amorphous Ge19In38Sb18Se25 by ML-r²SCAN+rVV10 (remark: a learned potential made the glass) => formation energy E_f -0.19 eV atom⁻¹